Estimates from a network trained on simulations for real and hypothetical materials (not simulated directly).

We ran ML-r2SCAN+rVV10 on the NiAl(110)–B-ended NbB2(0001) interface (remark: this method failed a lab check) and found that its W_sep is 3.4 J m⁻². When melt-quenched amorphous B0.533N0.467:H (8 at.% H, density 2.975 g/cm³) is calculated with ML-r2SCAN+rVV10 (remark: a learned potential made the glass), the Young's modulus E is 498 GPa. When a (221) slab of Cu4Mg4O9Sr in Cm is calculated with ML-RPBE, the DFT-RPBE adsorption energy E_ads of H is -1.1 eV. When amorphous cobalt-tantalum-hafnium (77 at.% Co, 14 at.% Ta and 9 at.% Hf) is calculated with ML-r2SCAN meta-GGA (remark: a learned potential made the glass), the formation energy is 0.0 eV per atom. When the SrHfO3/Ba0.5Pb0.5TiO3 interface on a (001) K0.5Ag0.5NbO3 substrate is calculated with an ML model of a dielectric-dependent hybrid + spin-orbit coupling (remark: this method failed a lab check), the band offset CBM(Ba0.5Pb0.5TiO3) − CBM(SrHfO3) is -2.4 eV. When amorphous tungsten-hafnium-cobalt-boron (42 at.% W, 19 at.% Hf, 9 at.% Co and 30 at.% B) is calculated with ML-r2SCAN meta-GGA (remark: a learned potential made the glass; the modulus is about 15% above a fully relaxed glass's), the Young's modulus E is 227 GPa. We ran ML-r2SCAN+rVV10 with HSE06 band edges on the Bi(0001)–BaO(001) interface and found that its φBn is 1.9 eV. We ran ML-r2SCAN meta-GGA on Al2Ge2O8Sr in C2/c and found that its static dielectric constant is 8.